Estimated by a model fitted to DFT

Compound & Method & Remark & Work of separation W$_{sep}$ [J/m2] \\
\hline
Pna21 LiB3O5(100) on Pnma GdAlO3(100) & surrogate r²SCAN+rVV10 & - & 2.16 \\
beryllium sulfide (110) [F-43m]/selenium(10-10) [P3$_1$21] junction & surrogate r²SCAN+rVV10 & - & 0.27 \\
indium monotelluride (100) [Fm-3m]/lithium zinc nitride (100) [F-43m] junction & surrogate r²SCAN+rVV10 & this method failed a lab check: work of separation & 0.69 \\
Ca$_3$GeO(121) [Imma]/tin dioxide (100) [P4$_2$/mnm] junction & surrogate r²SCAN+rVV10 & - & 1.94 \\
indium arsenide (110) [F-43m]/ScNiSb(110) [F-43m] junction & surrogate r²SCAN+rVV10 & - & 1.97 \\
YRh$_2$(111) [Fd-3m]/VIr$_3$(100) [Pm-3m] junction & surrogate r²SCAN+rVV10 & - & 4.46 \\
cobalt disilicide (111) [Fm-3m]/niobium disilicide (0001) [P6$_2$22] junction & surrogate r²SCAN+rVV10 & - & 3.02 \\
tantalum monoboride (010) [Cmcm]/SrSn(010) [Cmcm] junction & surrogate r²SCAN+rVV10 & - & 1.76 \\